The following values are all machine-learning estimates of the named functional's results, rather than calculations or measurements. Some random noise has been added.

For Ba at a site normally held by Ge adjacent to one Al atom in an interstitial position in SiGe, ordered as zinc blende (the real alloy is random), the ML-HSE06 complex binding energy (sum of the two neutral formation energies minus that of the neutral pair) is 3.04 eV.
Density functional theory with ML-HSE06 puts the binding energy for a pair of adjacent defects in Ge comprising Fe occupying one Ge site and a single Ru atom replacing Ge (remark: all defects neutral) at 1.0 eV.
For a pair of adjacent defects in SiGe (F-43m) comprising Li occupying one Si site and the Cu_Ge substitutional defect, we find the ML-HSE06 neutral complex binding energy to be 1.6 eV.
Turning to the V3Ge/SiGe(110) heterointerface hosting an extra Ti atom between lattice sites (remark: an idealized interface), the ML-r2SCAN segregation energy (best interface site versus semiconductor bulk, negative values favour pile-up) amounts to about -2.2 eV.
With ML-HSE06, the attachment energy (one extra neutral interstitial joining a neutral cluster, positive if bound) for the Nb interstitial held at a vacant site bordered by one Be in substitutional positions in Si (Fd-3m) is 3.04 eV.
